Estimated by a model fitted to DFT

ML-predicted r2SCAN+rVV10 gives Fm-3m Ac(110) on Pnma CaTiO3(010) (remark: this method failed a lab check: work of separation) a work of separation of 1.91 J/m². ML-predicted r2SCAN+rVV10 gives P6/mmm LaGa2(10-12) on P21/c MoO2(100) a work of separation of 1.94 J/m².